According to ML-r2SCAN+rVV10, orthorhombic ZnYCsS3 in Cmcm (absolute temperature 300 K) has a Cv-weighted anharmonic phonon linewidth as % of frequency of 1.82.